Predictions of a model fitted to DFT for known or invented materials

Calculations on monoclinic Rb$_2$B$_2$S$_7$ [C2/c, monoclinic] with ML-DFT (r2SCAN) yield a v$_t$ of 1.91 km/s.
Calculations on NpSc3ZnAs5 [Pmma] with ML-DFT (r2SCAN) yield a v$_t$ of 2.81 km/s.
With ML-DFT (r2SCAN), we obtain for hexagonal MnPdZn$_4$ [P6/mmm, hexagonal] a universal elastic anisotropy index of 0.94.
With ML-DFT (r2SCAN), we obtain for tetragonal Ge$_5$Ir$_4$Hg [P4/mmm, tetragonal] a 633 nm reflectance of 51.2 %.
With ML-DFT (r2SCAN), we obtain for tetragonal Nb$_8$Rh [I4/mmm, tetragonal] a 66 component of the elastic stiffness tensor in Voigt notation of 45.7 GPa.
Calculations on tetragonal YLaRuPt [P4mm, tetragonal] with ML-DFT (r2SCAN) yield a 13 component of the elastic stiffness tensor in Voigt notation of 75 GPa.
With ML-DFT (r2SCAN), we obtain for tetragonal Ti$_4$MnGa$_3$C$_2$ [P$\bar{4}$2$_1$m, tetragonal] an imaginary part of the interband dielectric function at 0.5 eV of 42.1.
Calculations on orthorhombic YInAl$_2$O$_6$ [Pmc2$_1$, orthorhombic] with ML-DFT (r2SCAN) yield a predicted logarithmic volume derivative of the minimum direct bandgap of -8.92 eV.